Compound & Space group & Functional & Remark & Predicted band-gap energy [eV] \\
\hline
Na$_{4}$AlNH$_{4}$ & Imm2 & ML-DFT-HSE06 & - & 3.08 \\
La$_{3}$SmO$_{6}$ & R$\bar{3}$ & ML-DFT-HSE06 & 4f levels left out & 5.37 \\
CoPtZn$_{6}$ & C2/m & ML-DFT-HSE06 & - & 0.00 \\
InTl$_{3}$N$_{4}$ & P$\bar{4}$m2 & ML-DFT-HSE06 & - & 0.00 \\
Ga$_{7}$Si$_{7}$AgSb$_{16}$Ir & Pmc2$_{1}$ & ML-DFT-HSE06 & - & 0.00 \\
ScSnS$_{3}$ & R$\bar{3}$ & ML-DFT-HSE06 & - & 1.18 \\
NbIn$_{26}$SnB$_{26}$ & F$\bar{4}$3m & ML-DFT-HSE06 & - & 0.00 \\
C$_{10}$F$_{6}$FeN$_{6}$NaO$_{8}$ & P$\bar{1}$ & ML-DFT-HSE06 & - & 3.04 \\
LaFeTa$_{2}$O$_{7}$Cl & P4/mmm & ML-DFT-HSE06 & - & 2.51 \\
NiMnO2F2 & P1 & ML-HSE06+D3 & - & 2.84 \\
C$_{4}$H$_{10}$N$_{2}$O & P2$_{1}$/c & ML-DFT-HSE06 & - & 6.44 \\
LiCaAlMo$_{3}$O$_{12}$ & Pna2$_{1}$ & ML-DFT-HSE06 & - & 5.33 \\
Li$_{2}$AgPaS$_{4}$ & P2/m & ML-DFT-HSE06 & - & 1.46 \\
BaSrAsCl & R3m & ML-DFT-HSE06 & - & 1.85 \\
CH8AlN & Pnma & ML-DFT-HSE06 & - & 6.56 \\
Ca$_{2}$NiCoO$_{6}$ & I4/m & ML-DFT-HSE06 & - & 0.00 \\